Estimates, from a fitted model

Keep in mind that the ML-estimated band gap of Ba0.76Sr1.24ZnTeO6 is 4.1 eV.
Keep in mind that the ML-estimated band gap of rhombohedral Bi2S2.38O0.62 (R-3m) is 0.9 eV.
Keep in mind that the ML-estimated band gap of Li0.95Ag0.05Cu3TiSe4 is 1.8 eV.
Keep in mind that the ML-estimated band gap of rhombohedral KInSn2Se6 (R-3m) is 1.5 eV.
Keep in mind that the ML-estimated band gap of Ag5PSe4Cl2 is 2.6 eV.
Keep in mind that the ML-estimated band gap of GaRuPS6 is 1.7 eV.
Keep in mind that the ML-estimated band gap of Ga1.9Cu0.08S2.92 is 2.6 eV.
Keep in mind that the ML-estimated band gap of CaNiO5Y2 is 2.5 eV.
Keep in mind that the ML-estimated band gap of Tl0.92Ag0.08CrO3 is 1.6 eV.
Keep in mind that the ML-estimated band gap of MgCu2SnPt3Se7 is 0.79 eV.